Estimates, from a fitted model

# ML-estimated enthalpy of formation from the elements [eV/atom]
LiGaGe2O6 = -2.12
NaCNTe = -0.12
CdMn2Ti = -0.12
orthorhombic MoIrO4 [Pnna] = -1.43
Yb3Au = -0.51
Tl3P5O14 = -2.14
Al3Li5 = -0.15
NdLi2 = -0.02
NaP6BrO12 = -2.13
GaHF2 [R-3m] = -1.80
InAlSi2O7 = -2.93
orthorhombic Cr5O6 [Cmmm] = -2.13
AuCu3Se2 = -0.16
InCl3 = -1.40
CsTeF5 = -2.48
Cd3Al = 0.02
hexagonal LaAl0.4Ni4.6 [P6/mmm] = -0.31
Ag2FeLu2Br8Cl2 = -1.48
VSrBr7 = -1.30
Na2La2YbBrO5 = -3.13
Mo2BiSe2ClO11 = -1.43
NbSi1.19Cu0.81 = -0.53
TbSe3 = -1.33
HoB5 = -0.50